Machine-learning estimates, not calculations

InGaZnO4 (P2/m), Na on Ga's site next to Ta on Ga's site, an ordered alloy | ML-estimated HSE06 (remark: shallow levels aren't counted) | +1/0 thermodynamic level below the CBM 2.55 eV
hafnon (HfSiO4), 1NN complex of C at an interstitial site with Sc occupying one Hf site | surrogate HSE06 | equilibrium binding energy at the valence band's top 1.76 eV
zinc-blende InP, substitutional C on the P site immediately neighbouring Be occupying one In site | ML-estimated HSE06 | binding energy for Be_In(-1) + C_P(-1) + 4 h⁺ → Be_In–C_P(+2) 0.4 eV
ZnO (P63mc), +3 state of N atom at an interstitial site, wurtzite | ML-estimated r2SCAN | energy barrier for diffusion (excluding formation) 1.19 eV
rock-salt MgO, Ba in place of one Mg atom paired with an extra, interstitial H atom | ML-estimated HSE06 (remark: shallow levels aren't counted) | +2/+1 thermodynamic level below the CBM 6.42 eV
SnO2 (P42/mnm), Cr interstitial [+1], rutile | surrogate r2SCAN | migration enthalpy 0.48 eV
Hf0.5Zr0.5O2 in hafnia's polar orthorhombic form, with Hf and Zr in alternate (001) planes, S_O-Fe_i pair | ML-estimated HSE06 | binding energy of the pair in charge state +5 -0.47 eV
zinc-blende SiGe (F-43m), nearest-neighbor pair of substitutional Pt on the Ge sublattice and a Bi atom occupying a Ge site, an ordered alloy | surrogate HSE06 | binding energy of the complex formed via Bi_Ge(+1) + Pt_Ge(-1) → Bi_Ge–Pt_Ge(0) 0.32 eV
m-HfO2, La_Hf substitution next to a Ni atom at an interstitial site | ML-HSE06 (remark: shallow levels aren't counted) | transition level above valence band (+2/+1) 1.3 eV
diamond cubic Si (Fd-3m), interstitial Mn next to interstitial vanadium (V, which isn't a vacancy) | ML-estimated HSE06 hybrid DFT (remark: shallow levels aren't counted) | (2+/+) double donor level above the valence band 0.49 eV
GaP (F-43m), palladium migration by the interstitial mechanism, zinc-blende, charge 0 | surrogate r2SCAN | migration energy 0.44 eV
GeO2, interstitial As atom in charge state +3, rutile | ML-estimated HSE06 | energy barrier for diffusion (excluding formation) 1.86 eV
rhombohedral LaAlO3 (R-3c), complex of Na in place of one Al atom and a H atom at an interstitial site | ML-HSE06 | stabilization energy of the pair in Na_Al(-1) + H_i(+1) → Na_Al–H_i(0) 0.8 eV
SiC (P63mc), diffusing Sn interstitials [-2], 4H | surrogate r2SCAN | rate-limiting migration barrier 2.22 eV
α-Al2O3, one Sn atom in place of a host Al atom directly beside N at an interstitial site | ML-predicted HSE06 (remark: shallow levels aren't counted) | transition level for +2/+1 relative to the VBM 2.3 eV
Cu2O (Pn-3m), As_Cu substitution next to zirconium at a copper site | surrogate HSE06 (remark: shallow levels aren't counted) | ε(+2/+1) referenced to the valence band edge 0.38 eV